Approximate values from a learned model for known or invented materials.

We ran ML-r²SCAN+U+rVV10 on ReTiO₄ (100) [No. 109] and found that its E_vac − E_VBM is 5.61 eV.
When CdMg₂Lu₄CaO₁₀ [No. 2] is calculated with ML-r2SCAN, the average LTC at room temperature excluding isotope scattering, from r2SCAN Boltzmann transport calculations is 5.2 W/m·K.